Ga6 Pd4 Y1 (space group I-42m)
functional: ML-r²SCAN
ε′(633 nm): 3.0